1. MnPd$_{9}$Sn$_{2}$ [P4/mmm]: ML-r2SCAN meta-GGA Drude plasma frequency 3.5 eV
2. Mo16N21 [P-62m]: ML-r2SCAN meta-GGA Drude plasma frequency 2.0 eV
3. Li$_{2}$Hf$_{2}$TiPd$_{2}$Au$_{2}$ [P6$_{3}$mc]: ML-r2SCAN meta-GGA Drude plasma frequency 2.4 eV
4. BaCu$_{5}$In$_{2}$ [Immm]: ML-r2SCAN meta-GGA Drude plasma frequency 5.1 eV